Every entry in this file is a machine-learned estimate of what the listed functional would return, not a calculated or measured result. Some random noise has been added.

The estimated DFT (r2SCAN) number for the solute segregation energy (energy with the dopant at its preferred interface site less that with it in the semiconductor) of a single Ag interstitial at the interface of Si(001) with an overlayer of CuAl2 (remark: an idealized interface) is -1.9 eV.
We report the estimated DFT (r2SCAN) solute segregation energy (energy with the dopant at its preferred interface site less that with it in the semiconductor) for the Hf interstitial at the plane of contact between VSi2 and Ge(110) (remark: an idealized interface) as about -3.2 eV.
Within estimated DFT (r2SCAN), the interface segregation energy (referenced to the dopant inside the semiconductor, negative if the best interface site attracts it) for Sc (hcp) on Si(001) with the O interstitial at the interface (remark: an idealized interface) comes to -3.54 eV.
Method: estimated DFT (r2SCAN); property: dopant segregation energy; structure: a single vanadium interstitial at the interface of PtSi on Ge(111) (remark: an idealized interface); value: -1.78 eV.
If estimated DFT (r2SCAN) is used for Pd at an interstitial site at the Tl (hcp)/Ge(111) interface (remark: an idealized interface), the resulting interfacial segregation energy is -1.72 eV.
For the interfacial segregation energy (energy at the preferred interface site, taking the semiconductor interior as zero) for a single Fe interstitial at the plane of contact between Ta and Si(110) (remark: an idealized interface), the estimated DFT (r2SCAN) value is about -2.9 eV.
Within the estimated DFT (r2SCAN) approximation, the segregation energy (minimum dopant energy over interface sites minus its energy within the semiconductor) for the Ti interstitial at the interface of W on Si(001) (remark: an idealized interface) takes the value -2.2 eV.
The estimated DFT (r2SCAN) result for the dopant segregation energy (positive if the dopant prefers the semiconductor interior to every interface site) of the Ni_i defect placed at the ZrAg (relaxed from COD 1509569)-on-Ge(001) interface (remark: an idealized interface) is -2.2 eV.
The predicted segregation energy (energy change on moving the dopant from inside the semiconductor to its most stable interface site) for substitutional P at the interface that Si(111) forms with ScZn12 (remark: an idealized interface), using estimated DFT (r2SCAN), is -0.8 eV.
Result for a single S atom replacing Ge at the interface of Pt (fcc) on Ge(001) (remark: an idealized interface), estimated DFT (r2SCAN) level, segregation energy (minimum dopant energy over interface sites minus its energy within the semiconductor): -2.0 eV.
